formula & space group & system & functional & remark & result \\
\hline
Cu3MoO6 & Ia-3 & - & ML-r2SCAN+rVV10 & - & electron effective mass 3.0 m₀ \\
LaCr3PtAu & C2/m & (10-1) surface & ML-DFT-r2SCAN & - & nitrogen adsorption energy calculated with the r²SCAN functional -1.47 eV \\
monoclinic BaNiGeSe4 & C2/m & cobalt-on-nickel substitution & an ML model of the study of a defect (r2SCAN, against HSE06's band edges) & further charges may be stable & mid-gap defect formation energy in the most favourable chemical-potential limit 0.54 eV \\
interface of La0.5Bi0.5Lu0.5Y0.5O3 with BaSnO3, strained to AgSbO3 (001) & - & - & an ML model of a dielectric-dependent hybrid + spin-orbit coupling & this method failed a lab check & valence band offset ΔEv (positive if lower in the second layer) 1.95 eV \\
monoclinic SrVSi2Ba6 & C2/c & - & ML-r2SCAN+U & without LO-TO splitting & maximum zone-center phonon frequency (no LO-TO splitting) 262 cm⁻¹ \\
CuZn(110) on W5Si3(101) (W5Si3 structure) & - & - & ML-r2SCAN+rVV10 & this method failed a lab check & interface separation energy 3.24 J/m² \\
orthorhombic ordered Hg0.25Cd0.75S (010) & Pmn2_1 & from the bulk band edges & ML-DFT-r2SCAN & - & ionisation energy 6.19 eV \\
TiAl3(001)/SiO2(001) (I-42d) & - & - & ML-r2SCAN+rVV10 with HSE06 band edges & this method failed a lab check & barrier height ΦBn 2.75 eV \\
orthorhombic ordered TlOI0.5Cl0.5 & Pmm2 & - & ML-r2SCAN+rVV10 & - & electron effective mass 0.32 m₀ \\
monoclinic LiICl6 & C2/m & - & ML-r2SCAN+rVV10 & - & incompressibility 14.8 GPa \\
monoclinic C3H6Br2Cu2N6 & P2_1/m & - & ML-r2SCAN+rVV10 & - & formation energy from the elements -0.14 eV atom⁻¹ \\
AgCuS(010) on Ba2ZnBi2(010) & - & - & ML-r2SCAN+rVV10 & this method failed a lab check & work of separation per unit area 0.79 J/m² \\
Pm-3m Sr3SnO(100) on I4/mcm SrS2(001) & - & - & ML-r2SCAN+rVV10 & this method failed a lab check & work of separation per unit area 2.44 J/m² \\
monoclinic K3PO4·7H2O & P2_1 & - & ML-DFT-r2SCAN & - & formation energy from the elements -1.43 eV atom⁻¹ \\
Co2B(101)/NaAlF4(010) & - & - & ML-r2SCAN+rVV10 with HSE06 band edges & this method failed a lab check & barrier height ΦBn 2.80 eV \\
interface of GaSb with In0.875Al0.125As0.5Sb0.5, strained to InAs0.3125P0.6875 (110) & - & - & ML-HSE06 + spin-orbit coupling & this method failed a lab check & valence band offset ΔEv (positive if lower in the second layer) 0.20 eV \\